Approximate values: calculated results with some random noise added.

For Mn in place of Al or Ga at the interface of Al0.5Ga0.5As on GaAs(001) (1.56×10¹⁴ per cm²), the approximate r2SCAN segregation energy (from the interior of Al0.5Ga0.5As) is about -0.02 eV.
The predicted segregation energy (from the interior of Al0.5Ga0.5As) for a substitutional In impurity (Al or Ga site) at the Al0.5Ga0.5As/GaAs(001) interface (at a coverage of 1.56 × 10¹⁴ atoms cm⁻²), using approximate HSE06, is 0.06 eV.
Checked the approximate r2SCAN segregation energy (from the interior of GaP) for interstitial Br at the GaP/Si(001) interface (at a coverage of 0.84 × 10¹⁴ atoms cm⁻²) and got -0.2 eV.
We consider the Li interstitial at the interface between Ge and the Si(110) substrate (at a coverage of 0.8 × 10¹⁴ atoms cm⁻²), for which the approximate r2SCAN segregation energy (from the interior of Si) is about -0.04 eV.
For Bi in place of N at the interface of AlN on GaN(0001) (2.85×10¹⁴ per cm²), we find the approximate r2SCAN segregation energy (from the interior of GaN) to be about 0.01 eV.
